Estimated by a model fitted to DFT

ML-HSE06 gives S on the O site adjacent to W on the Sc site in cubic scandium(III) oxide (space group #206) (remark: shallow levels aren't counted) a transition level above valence band (-1/-2) of 5.23 eV.